Machine-learning estimates, not calculations

With ML-r2SCAN+rVV10, we obtain for tetragonal Nb4O5(100) deposited on orthorhombic SrNbO3(100) a work per unit area to separate the interface into two free surfaces of 2.7 J/m2.